Estimates, from a fitted model

For each compound: ML-estimated band gap [eV]; ML-estimated highest phonon frequency [cm⁻¹]
KTa3(BiO3)4: 3.27 820
Ag8Se6Si: 1.09 390
Na6MgO4: 3.80 479
orthorhombic Na3CuAuS9 [Cmce, #64]: 1.72 477
Na4GeTe4: 1.55 247
Ca5Y14O26: 5.64 644
Bi7.25K1.25Pb3.5S3Se12: 0.51 210
Ag0.65Tb0.027Bi0.423I2: 1.66 153
Cd0.97Mg0.03Te: 1.58 193
Mg0.5Zn0.5S: 4.22 363
Yb1.94Tm0.06O3: 4.97 628
CsNb2VO8: 2.80 1007
tetragonal CaSnAs2 [I-42d, #122]: 0.89 254
TlSbS3: 1.66 359
Cs19P6Si2As3: 1.00 413
Cs0.04Rb0.96LuSe2: 3.21 185
Li2SiZnS4: 3.96 547
Rb3Sb1.5Bi0.5Cl9: 2.70 313
CaP0.73Ta0.27NO2: 3.80 1249
Fe2AlP3O12: 3.07 1249
LuAg0.99Cs0.01O2: 3.69 612
K21Sn6I3N14: 1.72 674
RbCuAsTe3: 0.58 221
Cs2VAgSe4: 1.41 352